Machine-learning estimates, not calculations

ML-predicted r²SCAN+rVV10 run on Fm-3m Au(111)/I-42d ZnGeP2(110) (remark: this method failed a lab check: work of separation) finished: ideal work of separation (W_sep) = 1.61 J/m2
ML-predicted r²SCAN+rVV10 run on P6/mmm ThNi2(10-11)/P2/c GdTaO4(001) (remark: this method failed a lab check: work of separation) finished: ideal work of separation (W_sep) = 1.58 J/m2
ML-predicted r²SCAN+rVV10 run on P63/mmc Co(0001) on Pnma Ni2Ge(101) finished: ideal work of separation (W_sep) = 3.68 J/m2
ML-predicted r²SCAN+rVV10 run on Fm-3m HgPo(100) on I4/mmm SrGa4(103) finished: ideal work of separation (W_sep) = 1.07 J/m2
ML-predicted r²SCAN+rVV10 run on Fd-3m HfMo2(111)/Pm-3m LaZn(110) finished: ideal work of separation (W_sep) = 3.44 J/m2
ML-predicted r²SCAN+rVV10 run on P63/mcm Zr5Ge3(0001)/F-43m AlAs(111)A (remark: this method failed a lab check: work of separation) finished: ideal work of separation (W_sep) = 2.56 J/m2
ML-predicted r²SCAN+rVV10 run on Immm Ti3B4(001)/P63/mmc MnSb(10-11) finished: ideal work of separation (W_sep) = 2.71 J/m2
ML-predicted r²SCAN+rVV10 run on Pm-3m YAg(110)/Pm-3m FeRh(111) finished: ideal work of separation (W_sep) = 3.23 J/m2